CsLiMo3O10 [No. 62]
functional: ML-DFT-r2SCAN
ion-clamped dielectric constant (r²SCAN): 3.6

AgGaS2 [Pna21], Zn on Ag's site, in the growth that favours it most
functional: ML-r²SCAN with HSE06 band edges
remark: further charges may be stable
formation energy (EF = Eg/2): 0.3 eV

tetragonal CrO2(100)/orthorhombic Al2TiO5(011), fit 2
functional: ML-r²SCAN+rVV10
remark: this method failed a lab check
W_sep: 1.1 J/m2

Zn2CuGePbF10 [P-1], at 300 K
functional: ML-DFT-r2SCAN
lattice contribution to thermal conductivity in the isotopically pure limit: 1.1 W/m-K

YCu2 on β-Ga2O3(-201)
functional: ML-r²SCAN with HSE06 band edges
remark: this method failed a lab check
Schottky barrier to the conduction band: -0.2 eV

NbHSe2 [R3m], (10-14) surface
functional: ML-DFT-r2SCAN
hydrogen adsorption energy calculated with the r²SCAN functional: 0.2 eV

RbTl3Mn2Cl9 [P-3m1]
functional: ML-DFT-HSE06
predicted E_gap: 0.0 eV

tetragonal ZrS(001)/orthorhombic RuAs2(101)
functional: ML-r²SCAN+rVV10
remark: this method failed a lab check
W_sep: 1.4 J/m2

Sc8P3NS3 [R-3m], (10-14) surface
functional: ML-DFT-r2SCAN
workfunction: 3.2 eV

P63mc BeO(0001)A on P6422 TaSi2(0001), fit 3
functional: ML-r²SCAN+rVV10
remark: this method failed a lab check
W_sep: 2.2 J/m2

interface of β-Al0.5In0.5GaO3 with β-AlGaO3 (substrate: β-Al1.25In0.5Ga0.25O3(−201))
functional: an ML model of a dielectric-dependent hybrid+SOC
remark: this method failed a lab check
hole barrier from β-Al0.5In0.5GaO3 into β-AlGaO3: 0.5 eV

Y5Sn3/Si(110) metal-semiconductor junction, with P segregation
functional: ML-DFT-r2SCAN
interface energy: -0.2 J/m2

interface of In0.4375Al0.5625As0.5625P0.4375 with InP (substrate: GaAs(001))
functional: ML-HSE06+SOC
remark: this method failed a lab check
hole barrier from In0.4375Al0.5625As0.5625P0.4375 into InP: -0.1 eV

V12PdGe3 [No. 47], Vac_Ge (q = 0), germanium-rich environment
functional: ML-DFT-r2SCAN
formation energy: 4.1 eV

MnGe2 [No. 164]
functional: ML-DFT-r2SCAN
predicted E_gap: 0.0 eV

Sn3Ge10Sb10 [No. 223]
functional: ML-DFT-r2SCAN
E_form: 0.1 eV per atom

Ag2ZnSnSe2S2 [No. 31]
functional: ML-DFT-r2SCAN
predicted E_gap: 0.5 eV

interface between Ga(010) and Sc-terminated aluminium diboride-structured ScB2(0001)
functional: ML-r²SCAN+rVV10
remark: this method failed a lab check
W_sep: 2.8 J/m2

Cs2NiP2S6 [No. 14], temperature: 300
functional: ML-DFT-r2SCAN
lattice contribution to the thermal conductivity at 300 K (directional average, single isotope per element, r2SCAN + BTE): 0.8 W/m-K

zirconium in titanium at 850 K
functional: ML-DFT-r2SCAN
free energy of grain boundary segregation: -0.2 eV

K3Ag3P2 [R-3m]
functional: ML-DFT-r2SCAN
ion-clamped dielectric constant (r²SCAN): 7.1

amorphous Ta15.1P13.4O71.4
functional: ML-r²SCAN+rVV10
remark: a learned potential made the glass
per-atom formation energy: -2.7 eV per atom

krautite MnHAsO4·H2O
functional: ML-r²SCAN+U+rVV10
predicted E_gap: 2.7 eV

Cu2Mn3Te4 [No. 121]
functional: ML-PBEsol+U, on the structure from r²SCAN+rVV10
electronic dielectric constant: 10

P10F22Br2CuN2 [No. 5]
functional: ML-r²SCAN+rVV10
hole effective mass: 8 m_e

Sr4YSe5 [No. 87]
functional: ML-r²SCAN+rVV10
shear modulus: 35 GPa

NaZr5Te10 [No. 2]
functional: ML-r²SCAN+rVV10
bulk modulus K: 24 GPa

Sc2Al2In [No. 24], (Al_In + In_Al) defect complex, charge: 0
functional: ML-DFT-r2SCAN
ΔE for site exchange of a nearby atom pair: 0.0 eV

Tl2TiO3 [Pnma]
functional: ML-GW (G₀W₀@r²SCAN)
predicted E_gap: 3.3 eV

AlInFe4ReOs (0 0 1) surface [No. 62]
functional: ML-DFT-r2SCAN
workfunction: 4.5 eV

amorphous Hf–Si–Lu–O–N (28.8 at.% Hf, 7.2 at.% Si, 4 at.% Lu, 24 at.% O and 36 at.% N)
functional: ML-r²SCAN with HSE06's shift
remark: a learned potential made the glass; this method failed a lab check
predicted Tauc gap: 3.3 eV

Ti4In6Ni3Rh [No. 8]
functional: ML-DFT-r2SCAN
shear modulus: 53 GPa